Neural-network predictions.

TiB(101) (FeB type)/Cu(111) interface | ML-r²SCAN+rVV10 (remark: this method failed a lab check) | work of separation 3.45 J/m²
Na$_{2}$O(110) (antifluorite type)/Li(110) interface | ML-r²SCAN+rVV10 (remark: this method failed a lab check) | work of separation 1.13 J/m²
B$_{2}$O$_{3}$(01$\bar{1}$1) (trigonal boria type)/Pt(001) interface | ML-r²SCAN+rVV10 (remark: this method failed a lab check) | work of separation 0.42 J/m²
VC(001) (rock salt type)/Ti(0001) interface | ML-r²SCAN+rVV10 (remark: this method failed a lab check) | work of separation 4.37 J/m²
LiTaO$_{3}$(11$\bar{2}$0) (lithium niobate type)/Tl(0001) interface | ML-r²SCAN+rVV10 (remark: this method failed a lab check) | work of separation 0.44 J/m²
Os(0001) on B-ended MoB2(0001) (rhombohedral MoB2 structure) | ML-r²SCAN+rVV10 (remark: this method failed a lab check) | work of separation 4.51 J/m²
Zr-ended SrZrO$_{3}$(101) (orthorhombic perovskite type)/Cu(111) interface | ML-r²SCAN+rVV10 (remark: this method failed a lab check) | work of separation 1.18 J/m²
K-ended KMgF$_{3}$(001) (cubic perovskite type)/Al(001) interface | ML-r²SCAN+rVV10 (remark: this method failed a lab check) | work of separation 0.23 J/m²
RuAl(110) on SrMoO4(112) (scheelite structure) | ML-r²SCAN+rVV10 (remark: this method failed a lab check) | work of separation 0.89 J/m²
Ru(0001) on NiGe(111) (MnP structure) | ML-r²SCAN+rVV10 (remark: this method failed a lab check) | work of separation 3.73 J/m²
YF$_{3}$(010) (β-YF3 type)/Hf(0001) interface | ML-r²SCAN+rVV10 (remark: this method failed a lab check) | work of separation 0.86 J/m²
Cu(001) on LiYF4(112) (scheelite structure) | ML-r²SCAN+rVV10 (remark: this method failed a lab check) | work of separation 0.48 J/m²
B-ended TiB$_{2}$(0001) (aluminium diboride type)/In(101) interface | ML-r²SCAN+rVV10 (remark: this method failed a lab check) | work of separation 2.42 J/m²
KTaO$_{3}$(110) (cubic perovskite type)/Pd(111) interface | ML-r²SCAN+rVV10 (remark: this method failed a lab check) | work of separation 0.94 J/m²
Al-ended Ti$_{2}$AlC(0001) (211 MAX type)/CuAu(101) interface | ML-r²SCAN+rVV10 (remark: this method failed a lab check) | work of separation 2.96 J/m²
Si-ended La$_{2}$SiO$_{5}$(010) (X1 oxyorthosilicate type)/Ir(001) interface | ML-r²SCAN+rVV10 (remark: this method failed a lab check) | work of separation 1.26 J/m²